Approximate values from a learned model for materials that may not exist (not simulated directly)

1. LaRh2Sb in R-3m: ML-DFT-r2SCAN plasma frequency 4.18 eV
2. F6InY in Fm-3m: ML-DFT-r2SCAN hole effective mass 3.7 m0
3. Ru7Sc6Si16 in Fm-3m: ML-DFT-r2SCAN α_V/3 at 300 K 8.6 ×10⁻⁶ K⁻¹
4. ordered MgSb0.5As0.5 in P212121, temperature: 300: ML-r2SCAN+rVV10 isotope-pure κ_ph at T = 300 K, averaged over directions (BTE, r2SCAN) 2.39 W/(m·K)
5. KHfSiAgO5 in I-42m: ML-PBE0 (remark: without LO-TO splitting) ω_max(Γ) 975 1/cm
6. HfH2(112)/Pb3O4(110) interface: ML-r2SCAN+rVV10 with HSE06 band edges (remark: this method failed a lab check) barrier height Φ_Bn 0.15 eV
7. amorphous Se-Ga-Sb (20 at.% Ga and 19 at.% Sb, balance Se): ML-DFT-r2SCAN (remark: a learned potential made the glass) static relative permittivity 19.2
8. B-doped Al at 650 K: ML-DFT-r2SCAN free energy of solute segregation to grain boundaries -0.80 eV
9. Nb3Ga2 in R-3m, (01-15) surface: ML-DFT-r2SCAN surface energy γ 2.13 J/m²
10. junction between Al0.375In0.625As and Al0.875Ga0.125As0.6875Sb0.3125 on InP(001): ML-HSE06+SOC (remark: this method failed a lab check) valence band offset ΔE_v (positive if lower in Al0.875Ga0.125As0.6875Sb0.3125) -0.11 eV
11. As2BaMnO7 in P21/c, T = 300 K: ML-r2SCAN+U lattice thermal conductivity without isotope scattering 1.58 W/(m·K)
12. germanium carbide (GeC) in F-43m, B atom occupying a C lattice site (B(C)): ML-DFT-r2SCAN (remark: further charges may be stable) E(+/0) - E_VBM 0.09 eV
13. AlNbO4(20-1)/MoSe2(0001) interface, lattice match 2: ML-r2SCAN+rVV10 with HSE06 band edges valence band offset ΔE_v (positive if lower in MoSe2) -1.51 eV
14. Al2In2Cu5GeAsS11 in P-1, (100) surface: ML-DFT-r2SCAN surface energy γ 0.44 J/m²
15. CoAl(111) deposited on NdB6(111): ML-r2SCAN+rVV10 (remark: this method failed a lab check) interfacial work of separation 3.28 J/m²
16. Tm(10-10)/Cu2CdSiS4(110) interface: ML-r2SCAN+rVV10 with HSE06 band edges (remark: this method failed a lab check; 4f levels left out) barrier height Φ_Bn 0.73 eV
17. Au3Cu on top of diamond(111): ML-r2SCAN with HSE06 band edges (remark: this method failed a lab check) barrier height Φ_Bn 4.06 eV
18. Cl4PdSc in P-42c: ML-r2SCAN+rVV10 bulk modulus B_0 22.0 GPa
19. lithium metathiogermanate (Li2GeS3) in Cc, V(Ge) migration, ion charge: 1, path: the easiest: ML-r2SCAN on a learned potential's paths migration energy 0.83 eV
20. amorphous Se-Te-Sb-Ge (20 at.% Te, 15 at.% Sb and 7 at.% Ge, balance Se): ML-r2SCAN+rVV10 (remark: a learned potential made the glass) elastic modulus (E) 17.4 GPa
21. crystalline TiTc–amorphous HfO2 interface: ML-DFT-r2SCAN (remark: a learned potential made the glass; this method failed a lab check) effective work function (EWF) 3.95 eV
22. CsCuO2 in Cmcm, (010) surface: ML-r2SCAN+U surface energy γ 0.20 J/m²
23. Th2ZrTi5InGeN4 in Pmm2: ML-DFT-r2SCAN bulk modulus B_0 149 GPa
24. AlCd in P63/mmc: ML-r2SCAN+rVV10 estimated band gap 0.00 eV
25. hexagonal MoS2(0001)/Si(111) interface: ML-r2SCAN+rVV10 with HSE06 band edges valence band offset ΔE_v (positive if lower in Si) -0.08 eV
26. Pd2Rh3Ta3 in Pmmm: ML-DFT-r2SCAN plasma frequency 4.30 eV
27. Ba2GaGeN in P21/m, Y atom occupying a Ba lattice site (Y(Ba)): ML-r2SCAN with HSE06 band edges (remark: further charges may be stable) E(+/0) - E_VBM 0.34 eV
28. Gd2Pt12P7 in R-3: ML-DFT-r2SCAN modulus of rigidity (G) 42.1 GPa
29. junction between In0.6875Al0.3125As0.75P0.25 and In0.5Al0.3125Ga0.1875As on InP(001): ML-HSE06+SOC (remark: this method failed a lab check) valence band offset ΔE_v (positive if lower in In0.5Al0.3125Ga0.1875As) -0.07 eV
30. TiPt8 on top of CdSe(10-10): ML-DFT-r2SCAN γ_int 0.88 J/m²
31. C2NiU in P4/nmm: ML-DFT-r2SCAN formation energy -0.21 eV/atom
32. Ag16MgBe7Ge8S32 in Cc: ML-DFT-r2SCAN (remark: without LO-TO splitting) ω_max(Γ) 530 1/cm